# Approximate values from a learned model for real and hypothetical materials (not simulated directly)

- Au1 Pd1 Se1 Sr2 in P4/mmm, No. 123: ML-DFT-r2SCAN modulus of rigidity (G) 22.2 GPa
- Ra1 S5 Si2 in I$\bar{4}$2d, No. 122: ML-r2SCAN+rVV10 modulus of rigidity (G) 16.5 GPa
- Fe1 Na5 Pd6 in Immm, No. 71: ML-DFT-r2SCAN modulus of rigidity (G) 25.0 GPa
- N8 Nb2 Pu2 Ta5 Ti1 in R$\bar{3}$, No. 148: ML-DFT-r2SCAN modulus of rigidity (G) 147 GPa